Surrogate-model predictions

* SiC (F-43m), Zr migration by the vacancy mechanism, 3C, on Si's site, paired with a vacancy of Si, charge -1: ML-predicted r2SCAN migration barrier 4.21 eV